- Al2Zr5P2 in Cmce, No. 64: ML-r2SCAN bandwidth of hyperbolic dispersion 0.000 eV
- YIr6Ge3Al in P-6m2, No. 187: ML-r2SCAN bandwidth of hyperbolic dispersion 0.000 eV
- In2Cu2Pd2ZrSc in P4/mbm, No. 127: ML-r2SCAN bandwidth of hyperbolic dispersion 0.000 eV
- Zn3PtMg2 in R-3m, No. 166: ML-r2SCAN bandwidth of hyperbolic dispersion 0.000 eV
- GaIn3La2 in Fmmm, No. 69: ML-r2SCAN bandwidth of hyperbolic dispersion 0.000 eV
- Sc4SeCu2Al in R-3m, No. 166: ML-r2SCAN bandwidth of hyperbolic dispersion 0.000 eV
- VTaRu in P4/nmm: ML-r2SCAN bandwidth of hyperbolic dispersion 0.000 eV
- Rh3Pd2Hg in P6/mmm, No. 191: ML-r2SCAN bandwidth of hyperbolic dispersion 0.000 eV
- Ni2Zn5Mn8CaBa2 in P63mc, No. 186: ML-r2SCAN bandwidth of hyperbolic dispersion 0.000 eV
- Ni3Y2Si6 in P-3m1, No. 164: ML-r2SCAN bandwidth of hyperbolic dispersion 0.000 eV
- CrNbPt2 in P4/mmm, No. 123: ML-r2SCAN bandwidth of hyperbolic dispersion 0.000 eV
- Cu3Mn2Sc4 in P321, No. 150: ML-r2SCAN bandwidth of hyperbolic dispersion 0.000 eV